Estimates, from a fitted model

# ML-estimated formation enthalpy [eV/atom]; ML-estimated Debye temperature θ_D [K]
CoIn2Be26Zr3: -0.21 712
MgN2: -0.31 573
Rh2.82Pd0.18S4: -0.55 367
Mn5Ca2Sr4Si4O22: -2.93 507
AlLu: -0.45 262
K6GdS3ClO13: -2.29 311
Fe2In2K2S4O19: -1.78 378
PdSn2Mn2BaF14: -2.85 281
RbLa2IO6: -2.46 279
MoPbSe4: -0.38 150
ReSc2K2Br12: -1.57 127
ZnB2O4: -2.52 768
C2/c I5P: -0.08 97.9
Cu(NaO)2: -1.35 408
NbGa1.75Cu0.25: -0.34 387
NbGeSe2: -0.81 253